- stillwellite-type BaBPO5: ML-r2SCAN estimated dE_g^dir/d ln V -5.3 eV
- strontium copper oxide SrCuO2 in P6/mmm, #191: ML-r²SCAN+U E(lowest non-FM order) − E(FM) -5 meV per magnetic atom
- chromium nickel boride Cr3Ni9B4 in Pnma, #62: ML-r2SCAN abs((N_↑ − N_↓)/(N_↑ + N_↓)) at EF 1 %
- tantalum platinum telluride Ta2PtTe in P-62m, #189: ML-r2SCAN interband part of Im ε(ω) at a photon energy of 0.75 eV 31
- Na2GaAlSe2S2 in C2, #5: ML-r2SCAN reflectance in the transparent region below the gap 0.12
- Mn3Nb3Al45Cr7Pt6 in P6/mmm, #191: ML-r2SCAN ε′(633 nm) 5
- sodium mercury bromide Na2HgBr4 in I-4, #82, (110) surface plane, from the bulk band edges: ML-r²SCAN+rVV10 E_vac − E_CBM 4.3 eV
- FrBiSe2 in P-1, at 300 K: ML-r²SCAN+rVV10 median vg (heat carriers) 1.08 km s⁻¹
- strontium zirconium fluoride Sr5Zr3F22 in P2_12_12, #18: ML-r2SCAN k²_max (thickness-shear mode) 0 %
- Cu2Pt3O8 in P-1: ML-r²SCAN shifted to the HSE06 gap direct-transition absorption onset at α = 10 × 10⁴ cm⁻¹ 2.6 eV
- Y2C in contact with Ge(001): ML-r²SCAN with HSE06 band edges (remark: this method failed a lab check) Schottky barrier height for holes 0.4 eV
- Y9ScZn2Ge6Ir2 in P4/mmm, #123: ML-r2SCAN interband part of Im ε(ω) at a photon energy of 0.5 eV 37